TiCo$_{2}$Se$_{4}$ in C2/m | ML-r2SCAN meta-GGA | plasma frequency 1.30 eV